ML-r2SCAN with HSE06's shift gives amorphous Al85Y8Hf7 oxide (remark: a learned potential made the glass; this method failed a lab check) a predicted Tauc gap of 5.91 eV.

ML-r2SCAN with HSE06's shift gives Ge7Te23Se70 glass (at.%) (remark: a learned potential made the glass; this method failed a lab check) a predicted Tauc gap of 1.06 eV.

ML-r2SCAN with HSE06's shift predicts that (Al2O3)0.527(ZrO2)0.473 glass (remark: a learned potential made the glass; this method failed a lab check) has a predicted Tauc gap of 5.51 eV.

ML-r2SCAN with HSE06's shift predicts that amorphous Sb49Ge8Se33Te10 (remark: a learned potential made the glass; this method failed a lab check) has a predicted Tauc gap of 0.57 eV.

ML-r2SCAN with HSE06's shift gives Zr0.44Si0.29Ca0.22Y0.05O1.343N0.275 glass (remark: a learned potential made the glass; this method failed a lab check) a predicted Tauc gap of 4.17 eV.

ML-r2SCAN with HSE06's shift predicts that Ge16Se75S9 glass (at.%) (remark: a learned potential made the glass; this method failed a lab check) has a predicted Tauc gap of 1.72 eV.

ML-r2SCAN with HSE06's shift predicts that amorphous S17In51Se32 (remark: a learned potential made the glass; this method failed a lab check) has a predicted Tauc gap of 0.76 eV.

ML-r2SCAN with HSE06's shift predicts that amorphous Fe74Sr26 oxide (remark: a learned potential made the glass; this method failed a lab check) has a predicted Tauc gap of 4.07 eV.